Neural-network predictions for known or invented materials

According to ML-r2SCAN+rVV10, the Ti2CCl2–1L-Bi2Se3 interface has a W_ad (unrelaxed) of 0.2 J m⁻². At the ML-r2SCAN+rVV10 level, monolayer WSi2N4 on Td-WTe2 shows a W_ad (unrelaxed) of 0.3 J m⁻².